# Properties predicted by machine learning for possibly hypothetical materials

Ag2BeSnO4 (space group No. 82), Vac_Ag center, in the growth that favours it most
functional: ML-r2SCAN+rVV10 with HSE06 band edges
remark: further charges may be stable
formation energy with the Fermi level at midgap: 0.94 eV

BaSi6N8 (space group Imm2), C on N's site
functional: ML-r2SCAN with HSE06 band edges
remark: further charges may be stable
ε(+1/0) − Ev: 0.32 eV

As2Se3 (space group No. 12), Si_As center, in the growth that favours it most
functional: ML-r2SCAN+rVV10 with HSE06 band edges
remark: further charges may be stable
formation energy with the Fermi level at midgap: 0.86 eV

Ca2Al2O5 (space group No. 69)
functional: ML-r²SCAN
bulk modulus B: 143 GPa

Hf9Al4Sn6Se30 (space group No. 12)
functional: ML-r²SCAN
effective mass (holes): 1.44 m_0

ZnSiAsP (space group I212121), (101) surface
functional: ML-r²SCAN
ionization potential: 5.10 eV

Sn4CN3(100) (space group No. 221)
functional: ML-RPBE
RPBE ΔE_ads(*H): -0.40 eV

Ac2P3N7(102) (space group No. 15)
functional: ML-r²SCAN
ionization potential: 4.57 eV